Compound, Symmetry, Functional, K0 [GPa]
Rh₂SrHf, Fm3̄m, ML-r2SCAN, 114